Surrogate-model predictions

Q: What does ML-predicted r2SCAN+rVV10 give for hexagonal rhenium(10-11) on top of L21 Co2FeAl(110)?
A: The ideal work of separation (W_sep) is 5.27 J m⁻².

Q: What does ML-predicted r2SCAN+rVV10 give for fcc copper(100) on top of orthorhombic hafnium monosilicide (210)?
A: The ideal work of separation (W_sep) is 3.1 J m⁻².

Q: What does ML-predicted r2SCAN+rVV10 give for monoclinic alumina(100) on top of orthorhombic iron diphosphide (101)?
A: The ideal work of separation (W_sep) is 0.61 J m⁻².

Q: What does ML-predicted r2SCAN+rVV10 give for trigonal Ti3O(10-11) on top of tetragonal Sr2ZnN2(110) (remark: this method failed a lab check: work of separation)?
A: The ideal work of separation (W_sep) is 2.52 J m⁻².

Q: What does ML-predicted r2SCAN+rVV10 give for Pnma HfSi(110) on I41/amd TiO2(101) (remark: this method failed a lab check: work of separation)?
A: The ideal work of separation (W_sep) is 1.35 J m⁻².

Q: What does ML-predicted r2SCAN+rVV10 give for L12 NbIr3(100) on top of antiperovskite Ti3InN(110)?
A: The ideal work of separation (W_sep) is 5.78 J m⁻².

Q: What does ML-predicted r2SCAN+rVV10 give for cubic argon(100) on top of orthorhombic germanium selenide (001)?
A: The ideal work of separation (W_sep) is 0.15 J m⁻².

Q: What does ML-predicted r2SCAN+rVV10 give for monoclinic niobium ditelluride (10-1) on top of tetragonal zirconium silicon selenide (001)?
A: The ideal work of separation (W_sep) is 0.28 J m⁻².

Task: estimate the ML-predicted r2SCAN+rVV10 result for Pm-3m YMg(110) on Fm-3m ScB12(110).
Answer: ideal work of separation (W_sep) 4.28 J m⁻²

Q: What does ML-predicted r2SCAN+rVV10 give for I4/mmm WSi2(001) on C2/c GdNbO4(110) (remark: this method failed a lab check: work of separation)?
A: The ideal work of separation (W_sep) is 1.49 J m⁻².

Task: estimate the ML-predicted r2SCAN+rVV10 result for orthorhombic V3B4(001) on top of tetragonal niobium phosphide (001).
Answer: ideal work of separation (W_sep) 4.37 J m⁻²

Task: estimate the ML-predicted r2SCAN+rVV10 result for NaCl-type erbium arsenide (100) on top of 1:2 ordered perovskite barium magnesium niobate (01-11) (remark: this method failed a lab check: work of separation).
Answer: ideal work of separation (W_sep) 1.79 J m⁻²

Q: What does ML-predicted r2SCAN+rVV10 give for I4/mcm Pt3Ge(112) on Fm-3m NbN(100)?
A: The ideal work of separation (W_sep) is 2.51 J m⁻².

Task: estimate the ML-predicted r2SCAN+rVV10 result for cubic iridium(111) on top of half-Heusler lithium zinc nitride (100) (remark: this method failed a lab check: work of separation).
Answer: ideal work of separation (W_sep) 2.18 J m⁻²

Q: What does ML-predicted r2SCAN+rVV10 give for hexagonal LaCu2(10-11) on top of trigonal Ge2As2Te5(0001) (remark: this method failed a lab check: work of separation)?
A: The ideal work of separation (W_sep) is 1.4 J m⁻².

Q: What does ML-predicted r2SCAN+rVV10 give for orthorhombic palladium monosilicide (111) on top of cubic vanadium nitride (100)?
A: The ideal work of separation (W_sep) is 1.42 J m⁻².

Task: estimate the ML-predicted r2SCAN+rVV10 result for I4/mmm Gd2BiO2(101) on Pnma PdGe(111).
Answer: ideal work of separation (W_sep) 1.46 J m⁻²

Q: What does ML-predicted r2SCAN+rVV10 give for rhombohedral PdCoO2(01-12) on top of cubic hafnium carbide (100)?
A: The ideal work of separation (W_sep) is 1.54 J m⁻².

Q: What does ML-predicted r2SCAN+rVV10 give for Sr-terminated strontium stannate (010) (orthorhombic perovskite structure) covered by CuPd(110) (remark: this method failed a lab check: a work of adhesion's change between two substrates)?
A: The separation work is 1 J m⁻².

Task: estimate the ML-predicted r2SCAN+rVV10 result for orthorhombic TaNi3(100) on top of tetragonal molybdenum dioxide (101).
Answer: ideal work of separation (W_sep) 3.03 J m⁻²

Q: What does ML-predicted r2SCAN+rVV10 give for cubic iridium(100) on top of half-Heusler niobium iron antimonide (100) (remark: this method failed a lab check: work of separation)?
A: The ideal work of separation (W_sep) is 4.85 J m⁻².

Q: What does ML-predicted r2SCAN+rVV10 give for R-3m PtTe(0001) on P63/mmc Be(0001)?
A: The ideal work of separation (W_sep) is 0.66 J m⁻².

Q: What does ML-predicted r2SCAN+rVV10 give for tetragonal Ti5Si4(001) on top of monoclinic Ag2SiS3(001) (remark: this method failed a lab check: work of separation)?
A: The ideal work of separation (W_sep) is 1.92 J m⁻².

Task: estimate the ML-predicted r2SCAN+rVV10 result for rock-salt indium monotelluride (111) on top of cubic BaMoO3(111).
Answer: ideal work of separation (W_sep) 1.83 J m⁻²